Machine-learning estimates, not calculations

Q: What does estimated HSE06 give for one I atom in place of a host N atom directly beside F substituting for N in c-BN (remark: shallow levels aren't counted)?
A: The thermodynamic charge transition level (0/-1) from the valence band is 5.57 eV.

Q: What does surrogate HSE06 give for a C_Ga substitution beside substitutional B on the Ga sublattice in zinc-blende GaAs (F-43m) (remark: shallow levels aren't counted)?
A: The transition level above valence band (0/-1) is 1.26 eV.

Task: estimate the surrogate HSE06 result for a nearest-neighbor pair of an extra, interstitial fluorine atom and an arsenic atom occupying an oxygen site in monoclinic ZrO2 (remark: shallow levels aren't counted).
Answer: location of ε(+1/0) above the valence band edge 2.5 eV

Task: estimate the ML-predicted HSE06 result for a complex of the B_C substitutional defect and Mg occupying one Si site at nearest-neighbour separation in 4H-SiC (remark: shallow levels aren't counted).
Answer: -1/-2 level relative to the VBM 1.76 eV